Sr9Zr2Mn12Ge12B2 (2-1-12) (P31m) was studied in ML-r²SCAN, where its γ_surf equals 1.0 J m-2.